1. In0.75Ga0.25As/ZnTe on InP(001): ML-HSE06+SOC (remark: this method failed a lab check) electron barrier from In<sub>0.75</sub>Ga<sub>0.25</sub>As into ZnTe 1.5 eV
2. Ga<sub>0.4375</sub>In<sub>0.5625</sub>P/Si interface on a (001) Si<sub>0.75</sub>Ge<sub>0.25</sub> substrate: ML-HSE06+SOC (remark: this method failed a lab check) electron barrier from In<sub>0.5625</sub>Ga<sub>0.4375</sub>P into Si -0.5 eV
3. Ge/GaP<sub>0.8125</sub>As<sub>0.1875</sub> interface on a (001) GaAs substrate: ML-HSE06+SOC (remark: this method failed a lab check) electron barrier from Ge into GaAs<sub>0.1875</sub>P<sub>0.8125</sub> 0.1 eV
4. InP0.8125Sb0.1875/In0.0625Al0.3125Ga0.625Sb on GaSb(001): ML-HSE06+SOC (remark: this method failed a lab check) electron barrier from InP<sub>0.8125</sub>Sb<sub>0.1875</sub> into In<sub>0.0625</sub>Al<sub>0.3125</sub>Ga<sub>0.625</sub>Sb 0.8 eV